Approximate values from a learned model for possibly hypothetical materials:

Ce₂GdO₃V (C2/m) | ML-HSE06 | predicted band gap 0.00 eV
GaN channel with an amorphous Nb₂Ti₂O₉ dielectric | ML-r2SCAN with hybrid band edges (remark: a learned potential made the glass; this method failed a lab check) | conduction band offset (insulator relative to the semiconductor) 0.71 eV
La₂O₉Tl₂V₂ (P2₁) | ML-r2SCAN | predicted band gap 3.05 eV
amorphous Ge₃₁As₆₉ | an ML model of a learned potential | mass density 4.73 g/cm^3
TiSe₂–WSe₂ monolayer interface | ML-r2SCAN+rVV10 with HSE06 band edges (remark: this method failed a lab check) | barrier height Φ_Bn 1.80 eV
Ga₃La₆NiScY₄ (P1), (Ga_Ni + Ni_Ga) defect complex, charge: 0 | ML-r2SCAN | swap energy ΔE_swap for two nearby atoms 0.25 eV
amorphous 27.4Al₂O₃-48.4SnO₂-24.2ZrO₂ (mol%) | ML-r2SCAN+rVV10 (remark: a learned potential made the glass) | mass density 5.16 g/cm^3
calcium pyrovanadate (Ca₂V₂O₇) (R3̄m), 300 K | ML-r2SCAN | isotope-pure lattice thermal conductivity (LTC) 2.85 W/(m·K)
amorphous Ta58Sb28Ti8Ge6 oxide | ML-r2SCAN+rVV10 (remark: a learned potential made the glass) | elastic modulus (E) 90 GPa
Sr0.5Pb0.5Zr0.5Hf0.5O3/PbSn0.5Ti0.5O3 on AgNbO3(001) | an ML model of a dielectric-dependent hybrid + spin-orbit coupling (remark: this method failed a lab check) | CBO (second layer relative to the first layer) -0.94 eV
C₂GaGeV₄ (P6̄m2) | ML-r2SCAN | room-temperature resistivity 24.3 μΩ-cm
junction between InAs and In₀.₀₆₂₅Ga₀.₉₃₇₅As₀.₅Sb₀.₅ grown on InP(001) | ML-HSE06 + spin-orbit coupling (remark: this method failed a lab check) | CBO (second layer relative to the first layer) 0.61 eV